| Formula | Space group | Theory | Bulk modulus B0 [GPa] |
|---|---|---|---|
| Cr2Zn3Y2Ge3 | P63/mmc | ML-r2SCAN | 88 |